These calculated values have been blurred a little, so none is exact.

The entry for Pnma YCrO3(001) with a Pnma SrRuO3(100) overlayer (remark: this method failed a lab check: a barrier's change between two metals on one substrate) records the approximate r2SCAN+rVV10 with HSE06 band edges hole barrier as 1.90 eV.
For the (O_i + Zr_Ga) complex in beta-gallia (#12), approximate HSE06 gives the binding energy (positive if they attract) (between neutral defects) as about 2.3 eV.
Method: approximate HSE06; property: transition level above valence band (+2/+1); structure: the (Sc_Ga + C_Ga) complex in gallium mononitride; value: about 0.8 eV.
Estimated electron barrier from the first layer into the second for the In0.0625Ga0.9375P0.375Sb0.625–InP heterointerface on a (001) InP substrate (approximate HSE06 with spin–orbit coupling): -0.32 eV.
In this work, the work of separation for a P6_3/mmc Ti3Al(0001)/P6_3/mmc Pt2Si3(0001) stack at the approximate r2SCAN+rVV10 level is 3.19 J/m².
Approximate r2SCAN migration barrier (in all three dimensions) for nitrogen hopping between interstitial positions in titanium (#194, hcp): about 2.66 eV.
Applied to the (N_i + H_i) complex in aluminium nitride, approximate HSE06 gives the metastable transition level below conduction band (0/-1) as about 0.4 eV.
